Values estimated by a neural network:

When Sn₄ZnIn₂ (C2/m) is calculated with ML-DFT (r2SCAN), the incompressibility is 46 GPa.